# Predictions of a model fitted to DFT for materials that may not exist

With ML-r2SCAN + SOC, we obtain for FOY in Pmmn a coefficient α of the linear-in-k spin splitting in the conduction band of 0.000 eV Å.